Wherever a method is named below, the value is a machine-learned estimate of what it would give, not a calculation or measurement. Some random noise has been added.

The separation energy per unit area (after relaxation, impurity kept on the side that minimizes the energy) obtained with ML-estimated r2SCAN for AgMg(110) on Si-ended 312 MAX-type Ti3SiC2(0001) with 5.6 atoms/nm² of S where the two meet (remark: not checked against measurements) is 0.69 J/m².
The ML-estimated r2SCAN+rVV10 value of the interfacial work of separation for Al(111) bonded to B-ended aluminium diboride-type TaB2(0001) with 5.2 atoms of Mg per square nanometre in between (remark: this method has passed no lab check, and failed one on pairs that react) is about 1.9 J/m².
Using ML-estimated r2SCAN, we find that the relaxed interfacial work of separation for the Ni(001)/SiC(110) (zinc blende structure) interface with a sheet density of 9.3e14 Si atoms per cm² (remark: not checked against measurements) is 3.0 J/m².
The ML-estimated r2SCAN relaxed film-substrate work of separation for a film of Al(111) on TaN(11-20) (ε-TaN structure) with N at 6.1 atoms per nm² at the interface (remark: not checked against measurements) is 1.8 J/m².
With exchange and correlation described by ML-estimated r2SCAN+rVV10, the work of separation for Cu(111) in contact with V2O5(001) (shcherbinaite structure) across an interface containing 0.64 ML of H (remark: this method failed a lab check: a work of adhesion's change between two substrates) is about 0.57 J/m2.
Q: What is the ML-estimated r2SCAN+rVV10 relaxed separation work (lower of the values for leaving the impurity on the film or on the substrate) for Al(111) bonded to MgB-ended aluminium diboride-type MgB2(10-14) with 8.7 P atoms per square nanometre in between (remark: this method has passed no lab check, and failed one on pairs that react)? A: 1.69 J/m².
Based on ML-estimated r2SCAN+rVV10, the relaxed adhesion energy (work per area to split the interface, minimized over which surface keeps the impurity) for the Ir(001)/antifluorite-type Na2O(111) interface after the addition of 5.8 atoms/nm² of Al (remark: this method failed a lab check: a work of adhesion's change between two substrates) is estimated at 2.5 J/m².
